Machine-learning estimates, not calculations

crystal; theory; remark; separation work [J/m^2]
IrO2(100) on top of MgB4(101); estimated r2SCAN+rVV10; this method failed a lab check: work of separation; 3.13
FeAs2(010) on top of cubic ZnS(111)A; estimated r2SCAN+rVV10; -; 0.8